{"compound": "crystalline Zr3Hf on amorphous HfSiO4", "method": "ML-r2SCAN", "remark": "a learned potential made the glass", "unrelaxed Wad [J/m^2]": 3.15}
{"compound": "Ag(001) coating on SiO2(001) (α-cristobalite structure)", "method": "ML-r2SCAN+rVV10 with HSE06 band edges", "Schottky barrier to the conduction band [eV]": 3.43}
{"compound": "Al2LaTi", "space_group": "P4/mmm", "method": "ML-r2SCAN", "plasma frequency [eV]": 3.29}
{"compound": "CdCs2I2Cl2", "space_group": "I4/mmm", "system": "point defect Li(I)", "method": "ML-r2SCAN+rVV10 with HSE06 band edges", "remark": "further charges may be stable", "(0/−1) thermodynamic transition level above the valence band edge [eV]": 2.90}
{"compound": "CaMgV2O7", "space_group": "I422", "system": "(111) surface, from the bulk band edges", "method": "ML-r2SCAN", "ionisation energy [eV]": 7.88}
{"compound": "Ir6CrTi9Ta8", "space_group": "C2/m", "method": "ML-r2SCAN", "plasma frequency [eV]": 3.24}
{"compound": "GaPt4Sc5", "space_group": "P4/mmm", "method": "ML-r2SCAN", "plasma frequency [eV]": 5.48}
{"compound": "Bi3Si2O8F", "space_group": "C2/c", "system": "at 300 K", "method": "ML-r2SCAN", "isotopically pure lattice thermal conductivity [W/m·K]": 1.27}
{"compound": "InPtPdSr", "space_group": "R3m", "method": "ML-r2SCAN", "formation enthalpy [eV per atom]": -0.75}
{"compound": "tetragonal Sn(110)/trigonal Te(10-10) Schottky contact", "method": "ML-r2SCAN+rVV10 with HSE06 band edges", "remark": "this method failed a lab check", "Schottky barrier to the conduction band [eV]": 0.32}
{"compound": "In3TiBO8", "space_group": "C2", "method": "ML-HSE06", "static k value": 16.0}
{"compound": "Mg2CaN2", "space_group": "C2", "method": "ML-DD-RSH-CAM with spin-orbit coupling", "estimated bandgap [eV]": 3.37}